Formula & Space group & Functional & Valence spin splitting [meV] \\
\hline
CsK$_{2}$LaF$_{6}$ & R3, no. 146 & ML-r2SCAN with spin–orbit coupling & 9.84 \\
Sr2Cu2TeO6Br2 & P21/c & ML-r2SCAN with spin–orbit coupling & 0.00 \\
K$_{3}$GaSe$_{3}$ & P2$_{1}$/c, no. 14 & ML-r2SCAN with spin–orbit coupling & 0.00 \\
RbNa$_{2}$B$_{6}$O$_{10}$F & P2$_{1}$2$_{1}$2$_{1}$, no. 19 & ML-r2SCAN with spin–orbit coupling & 0.08 \\
KLi$_{3}$(NH$_{2}$)$_{4}$ & P1, no. 1 & ML-r2SCAN with spin–orbit coupling & 0.02 \\
TiMnO$_{4}$ & Cmc2$_{1}$, no. 36 & ML-r2SCAN with spin–orbit coupling & 0.02 \\
Al4ZnCu3O10 & I-4m2 & ML-r2SCAN with spin–orbit coupling & 0.01 \\
Rb$_{2}$CuAsO$_{4}$ & P2$_{1}$, no. 4 & ML-r2SCAN with spin–orbit coupling & 0.79 \\
KCuNbO$_{4}$ & P6$_{3}$, no. 173 & ML-r2SCAN with spin–orbit coupling & 3.02 \\
SrYO(BO3) & Amm2 & ML-r2SCAN with spin–orbit coupling & 0.02 \\
CsRb$_{7}$Ca$_{8}$Ag$_{8}$Se$_{16}$ & Pc, no. 7 & ML-r2SCAN with spin–orbit coupling & 0.00 \\
KNaCeS$_{3}$ & P2$_{1}$/m, no. 11 & ML-r2SCAN with spin–orbit coupling & 0.00 \\
CrH$_{7}$C$_{6}$NO$_{3}$ & Pca2$_{1}$, no. 29 & ML-r2SCAN with spin–orbit coupling & 0.01 \\
Rb4PaNb3O12 & Im-3m & ML-r2SCAN with spin–orbit coupling & 0.00 \\
ZnGeSe$_{3}$ & I-42d, no. 122 & ML-r2SCAN with spin–orbit coupling & 0.17 \\
Mg2PdO4 & P4122 & ML-r2SCAN with spin–orbit coupling & 6.30 \\